Estimated by a model fitted to DFT

| Formula | Method | Remark | Work of separation (WoS) [J/m^2] |
|---|---|---|---|
| Imma BaAg2(011) on Pm-3m TmIn3(110) | ML-estimated r²SCAN+rVV10 | - | 1.37 |
| TaAs2(10-1)/Pr2O2S(0001) | ML-estimated r²SCAN+rVV10 | this method failed a lab check: work of separation | 0.79 |
| Ti2Se(100)/CuInS2(101) | ML-estimated r²SCAN+rVV10 | this method failed a lab check: work of separation | 2.69 |
| Sc3InN(100)/AuSn4(010) | ML-estimated r²SCAN+rVV10 | - | 2.01 |
| I41/amd YSi2(001) on P6/mmm LaCu2(10-11) | ML-estimated r²SCAN+rVV10 | - | 2.55 |
| Zr2Si(101)/Ti2O3(11-20) | ML-estimated r²SCAN+rVV10 | - | 2.1 |
| AgScO2(0001)/RbSmS2(0001) | ML-estimated r²SCAN+rVV10 | - | 1.13 |
| Li(100)/Gd2Ti2O7(100) | ML-estimated r²SCAN+rVV10 | this method failed a lab check: work of separation | 1.93 |